Crystal & Space group & Theory & Result \\
\hline
N13H11ClO4 & P212121 & ML-r2SCAN+rVV10 & effective mass of a hole (m*$_{h}$) 18.2 mₑ \\
orthorhombic Ba$_{5}$In$_{4}$Se$_{7}$Te$_{4}$ & Imm2 & ML-r2SCAN+rVV10 & effective mass of a hole (m*$_{h}$) 0.92 mₑ \\
trigonal Fe$_{4}$H$_{21}$K$_{6}$Tb & P3m1 & ML-r2SCAN & effective mass of a hole (m*$_{h}$) 39 mₑ \\
monoclinic O$_{9}$Sb$_{3}$Y & P2$_{1}$/m & ML-r2SCAN & effective mass of a hole (m*$_{h}$) 4.4 mₑ \\
triclinic Pr$_{2}$(C$_{2}$O$_{4}$)(HVO$_{3}$)$_{2}$·4H$_{2}$O & P-1 & ML-r2SCAN & effective mass of a hole (m*$_{h}$) 16.9 mₑ \\
hexagonal HInSe & P6$_{3}$/mmc & ML-r2SCAN & effective mass of a hole (m*$_{h}$) 0.65 mₑ \\
hexagonal Bi$_{2}$C$_{3}$F$_{9}$K$_{3}$O$_{9}$Sr$_{3}$ & P-6m2 & ML-r2SCAN & effective mass of a hole (m*$_{h}$) 3.8 mₑ \\
orthorhombic BeF$_{6}$Mn$_{2}$ & Amm2 & ML-r2SCAN+U & effective mass of a hole (m*$_{h}$) 10.9 mₑ \\
Na3Ca2H4F3 & Immm & ML-r2SCAN & effective mass of a hole (m*$_{h}$) 1.91 mₑ \\
monoclinic Br$_{6}$InKMn$_{2}$ & C2/c & ML-r2SCAN+U+rVV10 & effective mass of a hole (m*$_{h}$) 3.8 mₑ \\
triclinic As$_{2}$BaNpO$_{8}$ & P-1 & ML-r2SCAN & effective mass of a hole (m*$_{h}$) 26.0 mₑ \\
triclinic MoN$_{2}$OSr & P1 & ML-r2SCAN & effective mass of a hole (m*$_{h}$) 1.23 mₑ \\
orthorhombic HMnO$_{4}$ & Cmcm & ML-r2SCAN+U & effective mass of a hole (m*$_{h}$) 2.74 mₑ \\
rhombohedral AlCdSbSe & R3m & ML-r2SCAN+rVV10, averaged at 300 K & average effective mass of holes 0.40 mₑ \\
hexagonal Cl$_{2}$FIn & P6$_{3}$/m & ML-r2SCAN, averaged at 300 K, over all directions & average effective mass of holes 5.1 mₑ \\
rhombohedral Ba$_{4}$HfMn$_{3}$O$_{12}$ & R-3m & ML-r2SCAN+U & effective mass of a hole (m*$_{h}$) 3.4 mₑ \\